Machine-learning estimates, not calculations

| Compound | Method | Remark | W_sep [J/m2] |
|---|---|---|---|
| orthorhombic CaAg(010)/orthorhombic FeB(001) junction | surrogate r2SCAN+rVV10 | - | 2 |
| CsCl-type TbZn(100)/hcp Tl(0001) junction | surrogate r2SCAN+rVV10 | - | 2.06 |
| cubic KTaO3(110)/palmierite-type Ba3V2O8(01-12) junction | surrogate r2SCAN+rVV10 | - | 1.15 |
| antifluorite Ir2P(110)/L12 NbRh3(110) junction | surrogate r2SCAN+rVV10 | - | 4.97 |
| tetragonal Ba2Nb5O9(001)/bcc Cs(100) junction | surrogate r2SCAN+rVV10 | - | 1.12 |
| Fm-3m Rb2S(110) on Pm-3m KMgF3(100) | surrogate r2SCAN+rVV10 | - | 0.51 |
| Ta(110) on Zr-ended SrZrO3(010) (orthorhombic perovskite structure) | surrogate r2SCAN+rVV10 | this method failed a lab check: a work of adhesion's change between two substrates | 1.98 |
| fcc Pt(111)/cubic Ba3SnO(100) junction | surrogate r2SCAN+rVV10 | - | 2.66 |
| hexagonal Co(10-10)/cubic RbF(100) junction | surrogate r2SCAN+rVV10 | this method failed a lab check: work of separation | 0.53 |
| cubic CoSi2(110)/cubic AuZn(110) junction | surrogate r2SCAN+rVV10 | - | 2.57 |
| MAX-phase Ti2GaN(10-11)/hexagonal Hf(10-10) junction | surrogate r2SCAN+rVV10 | - | 3.59 |
| trigonal Te(10-10)/tetragonal SrS2(001) junction | surrogate r2SCAN+rVV10 | - | 0.28 |
| tetragonal FePd(101)/cubic NdSe(100) junction | surrogate r2SCAN+rVV10 | - | 2.01 |
| P4/mbm V3B2(110) on Pm-3m YB6(110) | surrogate r2SCAN+rVV10 | - | 4.81 |
| hexagonal Ru7B3(11-20)/cubic antiperovskite Ca3PN(110) junction | surrogate r2SCAN+rVV10 | this method failed a lab check: work of separation | 2.64 |
| SiO2(001) [I-42d]/TiSi2-type RuAl2(111) junction | surrogate r2SCAN+rVV10 | - | 2.29 |